# Learned estimates of DFT results for known or invented materials (not first-principles results)

ML-DFT-r2SCAN predicts that monoclinic YFe3RhAs12 (P21/m) has an isotropic average of the lattice thermal conductivity tensor at room temperature without isotopic disorder (phonon Boltzmann equation, r2SCAN meta-GGA) of 2.22 W m⁻¹ K⁻¹.